# Estimates from a network trained on simulations for real and hypothetical materials

When the (101) surface of ThB2 (space group P21212) is calculated with ML-DFT-r2SCAN, the work function is 2.62 eV.